Q: What does ML-r²SCAN+rVV10 with HSE06 band edges give for 1L-h-BN in contact with Nb(110) (remark: this method failed a lab check)?
A: The Schottky barrier height for electrons is 1.9 eV.

Task: estimate the ML-r²SCAN+rVV10 with HSE06 band edges result for monolayer WSi2N4 on TaS2 (remark: this method failed a lab check).
Answer: Schottky barrier height for electrons 2.4 eV

Q: What does ML-r²SCAN+rVV10 with HSE06 band edges give for 1L-ZrS$_{3}$ in contact with TaS$_{2}$ (remark: this method failed a lab check)?
A: The Schottky barrier height for electrons is 1.4 eV.

Task: estimate the ML-r²SCAN+rVV10 with HSE06 band edges result for 1L-ZrSe$_{2}$ in contact with Cd(0001) (remark: this method failed a lab check).
Answer: Schottky barrier height for electrons 0.2 eV

Task: estimate the ML-r²SCAN+rVV10 with HSE06 band edges result for 1L-MoSi$_{2}$N$_{4}$ in contact with NbSe$_{2}$ (remark: this method failed a lab check).
Answer: Schottky barrier height for electrons 1.9 eV

Task: estimate the ML-r²SCAN+rVV10 with HSE06 band edges result for monolayer phosphorene on TaN(110) (remark: this method failed a lab check).
Answer: Schottky barrier height for electrons 0.6 eV

Q: What does ML-r²SCAN+rVV10 with HSE06 band edges give for monolayer WS2 on TiSe2 (remark: this method failed a lab check)?
A: The Schottky barrier height for electrons is 1.6 eV.

Q: What does ML-r²SCAN+rVV10 with HSE06 band edges give for 1L-BiOCl in contact with Mg(10$\bar{1}$0) (remark: this method failed a lab check)?
A: The Schottky barrier height for electrons is -0.5 eV.

Task: estimate the ML-r²SCAN+rVV10 with HSE06 band edges result for 1L-SnS$_{2}$ in contact with Ti$_{2}$CCl$_{2}$ (remark: this method failed a lab check).
Answer: Schottky barrier height for electrons 0.3 eV

Task: estimate the ML-r²SCAN+rVV10 with HSE06 band edges result for 1L-SnO in contact with Pd(100) (remark: this method failed a lab check).
Answer: Schottky barrier height for electrons 2.1 eV

Task: estimate the ML-r²SCAN+rVV10 with HSE06 band edges result for 1L-Bi$_{2}$Te$_{3}$ in contact with NbSe$_{2}$ (remark: this method failed a lab check).
Answer: Schottky barrier height for electrons 0.4 eV

Task: estimate the ML-r²SCAN+rVV10 with HSE06 band edges result for monolayer Bi2Te3 on Fe(110) (remark: this method failed a lab check).
Answer: Schottky barrier height for electrons -0.7 eV